compound; space group; case; theory; remark; result
BaBi₂O₄; #12; point defect N_O, optimal growth conditions for forming the defect; ML-r2SCAN+rVV10 with HSE06 band edges; further charges may be stable; formation energy ΔEf with the Fermi level at the center of the bandgap 3.01 eV
Ca₂Mg₃Cd₄Hg₃S₁₂; #2; point defect Li_Mg; an ML model of the study of a defect (r2SCAN+rVV10, against HSE06's band edges, with one trapped carrier's self-interaction removed); further charges may be stable; E_f(defect) at EF = (EV + EC)/2 for the most favorable chemical potentials 0.25 eV
Ca₃F₇; #12; point defect V_F, optimal growth conditions for forming the defect; ML-r2SCAN with HSE06 band edges; further charges may be stable; formation energy ΔEf with the Fermi level at the center of the bandgap 0.14 eV
Cs₉Sn₂As₃O₃F₂₂; #65; point defect O_Cs, optimal growth conditions for forming the defect; ML-r2SCAN with HSE06 band edges; further charges may be stable; formation energy ΔEf with the Fermi level at the center of the bandgap 1.54 eV
Sr₂O(OH)₂; #164; point defect V_O; an ML model of the study of a defect (r2SCAN, against HSE06's band edges); further charges may be stable; E_f(defect) at EF = (EV + EC)/2 for the most favorable chemical potentials 0.92 eV
Sr4V6O19; P-1; S on O's site, in the growth that favours it most; ML-r2SCAN with HSE06 band edges; further charges may be stable; formation energy ΔEf with the Fermi level at the center of the bandgap 1.87 eV
Li₈TaNb₇O₂₄; #146; point defect Bi_Ta; an ML model of the study of a defect (r2SCAN, against HSE06's band edges, with one trapped carrier's self-interaction removed); further charges may be stable; E_f(defect) at EF = (EV + EC)/2 for the most favorable chemical potentials 1.53 eV
ZnAl₃SiN₅; #17; point defect Cr_Zn, optimal growth conditions for forming the defect; ML-r2SCAN with HSE06 band edges; further charges may be stable; formation energy ΔEf with the Fermi level at the center of the bandgap 1.11 eV